The (101) surface plane of GaHf$_{6}$Bi [No. 121] was studied in ML-r²SCAN, where its surface energy equals 1.56 J/m². a-GaAlYO$_{x}$N$_{y}$ (Ga:Al:Y = 50:33:17, O:N = 68:32) was studied in ML-HSE06 (remark: a learned potential made the glass), where its estimated gap with tail states equals 3.55 eV. Within ML-r²SCAN, Cr$_{3}$PSeN$_{4}$ [No. 140] is found to have an estimated band gap of 0.00 eV. Within ML-r²SCAN, a-Si$_{0.67}$Sc$_{0.17}$Mg$_{0.16}$O$_{1.755}$ (remark: a learned potential made the glass) is found to have a formation energy of -3.03 eV/atom.